Properties predicted by machine learning for known or invented materials.

ML-r2SCAN predicts that K2Na3InO4 (space group P21/c) has a r2SCAN gap without the coupling of 2.51 eV.

ML-r2SCAN gives ScY3Cs4Se6S2 (space group R-3m, #166) a r2SCAN gap without the coupling of 1.94 eV.

ML-r2SCAN predicts that Sr2NBr (space group R-3m) has a r2SCAN gap without the coupling of 2.23 eV.

ML-r2SCAN gives S10H13Br2N (space group Fdd2) a r2SCAN gap without the coupling of 3.20 eV.

ML-r2SCAN predicts that Th2HfSr3As6 (space group C2/m, #12) has a r2SCAN gap without the coupling of 0.35 eV.

ML-r2SCAN gives Al4Se3 (space group Pnnm, #58) a r2SCAN gap without the coupling of 0.86 eV.

ML-r2SCAN gives RuC2O2F2 (space group Cmce, #64) a r2SCAN gap without the coupling of 2.80 eV.

ML-r2SCAN predicts that Rb2Ba2OSe2 (space group C2/m) has a r2SCAN gap without the coupling of 2.50 eV.

ML-r2SCAN predicts that RhPr3Te4 (space group P32, #145) (remark: 4f levels left out) has a r2SCAN gap without the coupling of 0.62 eV.

ML-r2SCAN gives Sn2RhNiTi2 (space group Pm, #6) a r2SCAN gap without the coupling of 0.26 eV.

ML-r2SCAN predicts that Mn2(BO3)(OH) (space group P21) has a r2SCAN gap without the coupling of 2.37 eV.

ML-r2SCAN predicts that InSrKTe3 (space group Cmcm, #63) has a r2SCAN gap without the coupling of 1.28 eV.

ML-r2SCAN predicts that TaTlSe4 (space group C2/c, #15) has a r2SCAN gap without the coupling of 0.71 eV.

ML-r2SCAN predicts that LaSr3Sb3 (space group P21/c, #14) has a r2SCAN gap without the coupling of 0.87 eV.

ML-r2SCAN predicts that LiGe2Te3P7 (space group P1, #1) has a r2SCAN gap without the coupling of 0.90 eV.

ML-r2SCAN predicts that Sc3LiCs2F12 (space group R-3m, #166) has a r2SCAN gap without the coupling of 7.05 eV.

ML-r2SCAN predicts that ZnY2BaO5 (space group Pnma, #62) has a r2SCAN gap without the coupling of 3.67 eV.

ML-r2SCAN predicts that NbInZn2N4 (space group Pmn21, #31) has a r2SCAN gap without the coupling of 2.27 eV.

ML-r2SCAN gives KCsGeSe3 (space group C2/m, #12) a r2SCAN gap without the coupling of 1.88 eV.

ML-r2SCAN predicts that ZnS2O6F2 (space group P-3, #147) has a r2SCAN gap without the coupling of 6.12 eV.

ML-r2SCAN gives Li3Na(TeO4)2 (space group P-3m1) a r2SCAN gap without the coupling of 3.10 eV.

ML-r2SCAN gives Ba16H18BrNO4 (space group P21, #4) a r2SCAN gap without the coupling of 1.72 eV.

ML-r2SCAN gives C7H3BaNO4 (space group C2/c, #15) a r2SCAN gap without the coupling of 3.50 eV.

ML-r2SCAN predicts that Si16H16NO2Ta (space group P-1, #2) has a r2SCAN gap without the coupling of 1.43 eV.